1. HfCuF6 (space group #2), at 300 K: ML-r²SCAN percent of heat-carrying phonon scattering due to four-phonon processes 20.3